Machine-learning estimates for real and hypothetical materials

Calculations on KSmS2(10-14) on top of AgSbF6(110) with ML-r²SCAN+rVV10 with HSE06 band edges (remark: 4f levels left out) yield a valence band offset (KSmS2 relative to AgSbF6) of 2.18 eV. With an ML model of the study of adsorption in HSE06+D4 (starting from r²SCAN's structures), we obtain for the (10-10) surface of magnesium hafnium sulfide MgHfS3 [R-3] an energy of adsorption of CO from the D4-corrected HSE06 hybrid functional of -0.69 eV. With ML-DFT-r2SCAN, we obtain for the (001) surface of strontium orthogermanate [Pna21] a γ_surf of 0.82 J m-2. Calculations on Hf2Cu on Ge(111) with ML-DFT-r2SCAN yield an interfacial energy γ of -0.28 J m-2. Calculations on Nb0.6Si0.4O2.132N0.112 glass with ML-r²SCAN with HSE06's shift (remark: a learned potential made the glass; this method failed a lab check) yield an estimated E_Tauc of 4.12 eV. With ML-DFT-r2SCAN, we obtain for the barium bismuth indium sulfide Ba2BiInS5 [Cmc21] a G of 22.2 GPa. With ML-r²SCAN with HSE06 band edges, we obtain for molybdenum replacing arsenic in RhSbAs [P21/c] (remark: further charges may be stable) a (+1/0) CTL above the VBM of 0.18 eV. With ML-r²SCAN with hybrid band edges, we obtain for Al0.9Mg0.1O1.45/SiGe (remark: a learned potential made the glass; this method failed a lab check) a CBO (Al0.9Mg0.1O1.45 minus SiGe) of 2.07 eV. With ML-DFT-r2SCAN, we obtain for the copper rubidium nickel sulfide CuRbNi4S8 [F-43m] a G of 34.0 GPa. Calculations on a film of SrTe(100) on ZnGeP2(101) with ML-r²SCAN+rVV10 (remark: this method failed a lab check) yield an ideal work of separation (W_sep) of 0.48 J m-2. With ML-r²SCAN with HSE06 band edges, we obtain for the TaPt3/Si(100) interface (remark: this method failed a lab check) an electron Schottky barrier of 0.62 eV. Calculations on Ga in Ag at 600 K with ML-DFT-r2SCAN yield a grain boundary segregation free energy of -0.19 eV.